Machine-learning estimates, not calculations

{"compound": "zinc-blende AlSb (111)A on top of hexagonal MoS2 (0001)", "method": "ML-estimated r²SCAN+rVV10", "work of separation [J/m²]": 0.27}